Estimates for ideal, clean interfaces

With estimated r2SCAN+rVV10, we obtain for the tetragonal Sn(100)/hexagonal Zn(0001) interface a work of separation of 0.94 J/m².

Calculations on the rhombohedral PdCoO2(0001)/C40 NbGe2(10-10) interface with estimated r2SCAN+rVV10 yield a work of separation of 4.27 J/m².

Calculations on the TiSi2(010) [Cmcm]/fcc Ag(111) interface with estimated r2SCAN+rVV10 yield a work of separation of 2.31 J/m².

With estimated r2SCAN+rVV10, we obtain for the rhombohedral B(11-20)/orthorhombic Sr2SnS4(010) interface a work of separation of 1.48 J/m².

With estimated r2SCAN+rVV10, we obtain for the cubic BAs(110)/rock-salt KI(110) interface a work of separation of 0.43 J/m².

Calculations on the tetragonal CuAu(001)/rhombohedral NiS(11-20) interface with estimated r2SCAN+rVV10 yield a work of separation of 2.32 J/m².

Calculations on Cmcm YGe3(010) on P-3m1 SnSe2(0001) with estimated r2SCAN+rVV10 (remark: this method failed a lab check: work of separation) yield a work of separation of 2.19 J/m².

Calculations on the bcc Li(110)/hexagonal Zn(0001) interface with estimated r2SCAN+rVV10 yield a work of separation of 1.41 J/m².

With estimated r2SCAN+rVV10, we obtain for the cubic Nb3Ge(110)/tetragonal InGaSb2(100) [zincblende (110)] interface (remark: this method failed a lab check: work of separation) a work of separation of 3.02 J/m².

Calculations on the tetragonal Ta2Ni(110)/B2 PrMg(111) interface with estimated r2SCAN+rVV10 yield a work of separation of 3.13 J/m².

Calculations on I41/amd CaCrO4(100) on Pmmm KAuO2(001) with estimated r2SCAN+rVV10 yield a work of separation of 0.44 J/m².

With estimated r2SCAN+rVV10, we obtain for the tetragonal Cr5B3(001)/cubic TbHg(110) interface a work of separation of 3.64 J/m².

Calculations on the cubic YPd3(111)/hexagonal Hf(0001) interface with estimated r2SCAN+rVV10 yield a work of separation of 3.88 J/m².

With estimated r2SCAN+rVV10, we obtain for the cubic TiNiSn(100)/cubic SrTiO3(100) interface a work of separation of 1.75 J/m².

With estimated r2SCAN+rVV10, we obtain for Pm-3m HoTl(111) on P63/mmc Co(10-11) a work of separation of 2.97 J/m².

Calculations on the tetragonal CuGaSe2(101)/rhombohedral Sr2NI(0001) interface with estimated r2SCAN+rVV10 yield a work of separation of 0.27 J/m².

With estimated r2SCAN+rVV10, we obtain for Sc(0001) bonded to Na2O(110) (remark: this method failed a lab check: a work of adhesion's change between two substrates) a work of separation of 2.11 J/m².

With estimated r2SCAN+rVV10, we obtain for the trigonal NiTe2(0001)/rhombohedral SrCN2(11-20) interface (remark: this method failed a lab check: work of separation) a work of separation of 0.41 J/m².

Calculations on the bcc Ta(100)/monoclinic ZnWO4(110) interface with estimated r2SCAN+rVV10 (remark: this method failed a lab check: work of separation) yield a work of separation of 3.47 J/m².

Calculations on the orthorhombic PdP2O6(010)/PbFCl-type LaSF(001) interface with estimated r2SCAN+rVV10 yield a work of separation of 0.63 J/m².

Calculations on the tetragonal Ca2ZnN2(110)/orthorhombic CaSO4(001) interface with estimated r2SCAN+rVV10 yield a work of separation of 0.61 J/m².

Calculations on the cubic ZnSe(100)/orthorhombic InGaN2(100) [wurtzite (11-20)] interface with estimated r2SCAN+rVV10 yield a work of separation of 1.61 J/m².

With estimated r2SCAN+rVV10, we obtain for the hexagonal AuSn(10-11)/fcc Pt(111) interface a work of separation of 2.94 J/m².

Calculations on Im-3m W(110) on P63/mmc Ti3Al(10-10) with estimated r2SCAN+rVV10 yield a work of separation of 4.85 J/m².